Estimates, from a fitted model

For each compound: ML-estimated band gap [eV]; ML-estimated total thermal conductivity [W m⁻¹ K⁻¹]
Ce₂Zr₂O₇ = 3.00 2.53
EuHgGeS₄ = 2.35 1.06
Nb2NiS5 = 0.28 3.85
ZnAl₀.₂₁Ga₁.₇₉O₄ = 4.71 8.5
La₁.₈Bi₀.₂S₃ = 2.14 1.02
Fe₀.₉₈Cu₂.₀₅Sn₀.₉₃₀₆Ge₀.₀₅₉₄Te₄ = 0.76 2.52
CrFeSb₂O₆ = 1.71 2.64
CuAl₃Ge₂Se₂ = 1.24 8.2
Li₃.₇₂Ga₁.₂₈TeO₆ = 4.47 1.98
LaWGaO₆ = 3.82 3.12
Cu₂TeS₃ = 1.32 1.80
Ce₂TeS₂ = 1.67 1.49
AlS₆ = 2.44 2.29
Bi₂O₀.₁Te₂.₉ = 0.20 1.17
RhAs₀.₇₅P₀.₂₅O₄ = 2.09 6.2
Cu₃Bi₅.₈Ce₀.₂S₁₀I = 0.75 0.499
Cs₂NbCoAg₃Se₆ = 1.34 0.349
Zn₀.₃₃Co₂.₆₇O₄ = 1.66 9.0
EuSiAg₂S₄ = 2.27 0.67
AgAl0.6In0.4Se2 = 1.99 0.53
Ag₃SbSe₂ = 0.73 0.220
BiTeBr₀.₅I₀.₅ = 0.49 0.58
Sb₂PtS₆ = 1.17 5.6
Na₀.₈₈Ga₀.₄₈₉In₀.₃₂₆Ge₀.₁₇Se₂ = 2.39 0.66